Estimated by a model fitted to DFT

ML-estimated r2SCAN+rVV10 gives Cu (100) (Fm-3m) grown on K2HgO2 (110) (I4/mmm) (remark: this method failed a lab check: work of separation) a work of separation of 0.89 J/m².

ML-estimated r2SCAN+rVV10 predicts that Y3Ge5 (001) (Fdd2) grown on Al5C3N (0001) (P6_3/mmc) (remark: this method failed a lab check: work of separation) has a work of separation of 0.92 J/m².

ML-estimated r2SCAN+rVV10 gives Hf2S (10-12) (P6_3/mmc) grown on Co (100) (Fm-3m) a work of separation of 3.73 J/m².

ML-estimated r2SCAN+rVV10 gives Ni3N (10-11) (P6_322) grown on BaAg5 (10-10) (P6/mmm) a work of separation of 2.48 J/m².

ML-estimated r2SCAN+rVV10 predicts that Hf2Si (101) (I4/mcm) grown on Mo2N (001) (I4_1/amd) has a work of separation of 3.58 J/m².

ML-estimated r2SCAN+rVV10 gives Ca(111) on HfO2(101) (tetragonal zirconia structure) (remark: this method failed a lab check: a work of adhesion's change between two substrates) a work of separation of 1.06 J/m².

ML-estimated r2SCAN+rVV10 gives NbB (010) (Cmcm) grown on InTe (111) (Fm-3m) a work of separation of 2.7 J/m².

ML-estimated r2SCAN+rVV10 predicts that Ibam Ba2ZnSb2(110) on Cmc21 Rb2Se3(110) has a work of separation of 0.55 J/m².

ML-estimated r2SCAN+rVV10 predicts that KO (111) (Cmce) grown on GaF3 (01-12) (R-3c) has a work of separation of 0.62 J/m².

ML-estimated r2SCAN+rVV10 gives I4/mcm CoSn2(101) on Fm-3m CaSe(100) (remark: this method failed a lab check: work of separation) a work of separation of 0.42 J/m².

ML-estimated r2SCAN+rVV10 gives ZrRu (110) (Pm-3m) grown on Y2C (0001) (R-3m) a work of separation of 2.78 J/m².

ML-estimated r2SCAN+rVV10 predicts that Rh (100) (Fm-3m) grown on GaP (100) (F-43m) (remark: this method failed a lab check: work of separation) has a work of separation of 4.22 J/m².

ML-estimated r2SCAN+rVV10 gives the Cu (001)/N-ended ε-Fe2N-type Ta2N (0001) interface (remark: this method has passed no lab check, and failed one on pairs that react) a work of separation of 2.13 J/m².

ML-estimated r2SCAN+rVV10 predicts that Pm-3m HfIr3(100) on I-4 Ni3P(110) has a work of separation of 3.99 J/m².

ML-estimated r2SCAN+rVV10 gives Zr2Si (001) (I4/mcm) grown on AgLaOS (001) (P4/nmm) (remark: this method failed a lab check: work of separation) a work of separation of 2.47 J/m².

ML-estimated r2SCAN+rVV10 gives ScGe2 (021) (Cmcm) grown on PtCoO2 (0001) (R-3m) a work of separation of 5.01 J/m².